Estimates, from a fitted model

fwiw the ML-estimated volume resistivity of Ag2Y is 6.4 μΩ cm